ML estimates for possibly hypothetical materials (not calculations)

* WZnIr6 [P4/mmm]: ML-DFT-r2SCAN spin-orbit-corrected cohesive energy E_coh 6.17 eV/atom
* Pd6Au5Ga [No. 71]: ML-DFT-r2SCAN lowest plasmon energy 21.6 eV